tetragonal Mn₄Se₁₅Ta (#123) by ML-DFT-r2SCAN -> resistivity–mean free path product along the worst axis 137 ×10⁻¹⁶ Ω m²
orthorhombic AuMg₈Rh₂ (#71) by ML-DFT-r2SCAN -> resistivity–mean free path product along the worst axis 20.6 ×10⁻¹⁶ Ω m²
tetragonal As₂BaIrNi (#119) by ML-DFT-r2SCAN -> resistivity–mean free path product along the worst axis 24.5 ×10⁻¹⁶ Ω m²
tetragonal HfN₅Sc₄ (#139) by ML-DFT-r2SCAN -> resistivity–mean free path product along the worst axis 28.4 ×10⁻¹⁶ Ω m²
orthorhombic C₄Ca₅In₂ (#64) by ML-DFT-r2SCAN -> resistivity–mean free path product along the worst axis 99 ×10⁻¹⁶ Ω m²
orthorhombic AsCu₅S₂ (#55) by ML-DFT-r2SCAN -> resistivity–mean free path product along the worst axis 34.5 ×10⁻¹⁶ Ω m²
Ba3PtAs4 (Immm) by ML-r2SCAN+rVV10 -> resistivity–mean free path product along the worst axis 242 ×10⁻¹⁶ Ω m²
monoclinic FeV₃Zr₂ (#12) by ML-DFT-r2SCAN -> resistivity–mean free path product along the worst axis 23.3 ×10⁻¹⁶ Ω m²
tetragonal Pd₉ScZn₂ (#123) by ML-DFT-r2SCAN -> resistivity–mean free path product along the worst axis 13.6 ×10⁻¹⁶ Ω m²
orthorhombic Ir₅Sc₆ (#71) by ML-DFT-r2SCAN -> resistivity–mean free path product along the worst axis 27.7 ×10⁻¹⁶ Ω m²
trigonal Cu₂Hf₈P (#156) by ML-DFT-r2SCAN -> resistivity–mean free path product along the worst axis 34.8 ×10⁻¹⁶ Ω m²
tetragonal As₃Ca₂Cu₄Pd₂Sn₄ (#115) by ML-DFT-r2SCAN -> resistivity–mean free path product along the worst axis 46.9 ×10⁻¹⁶ Ω m²
orthorhombic S₂SeZr₂ (#70) by ML-r2SCAN+rVV10 -> resistivity–mean free path product along the worst axis 37.6 ×10⁻¹⁶ Ω m²
monoclinic Ag₄Pd₃Y₂ (#12) by ML-DFT-r2SCAN -> resistivity–mean free path product along the worst axis 20.5 ×10⁻¹⁶ Ω m²
Y2Be2Al6Zn2Ni (P21/m) by ML-DFT-r2SCAN -> resistivity–mean free path product along the worst axis 33.1 ×10⁻¹⁶ Ω m²
tetragonal Ag₁₂Au₃In (#123) by ML-DFT-r2SCAN -> resistivity–mean free path product along the worst axis 11.9 ×10⁻¹⁶ Ω m²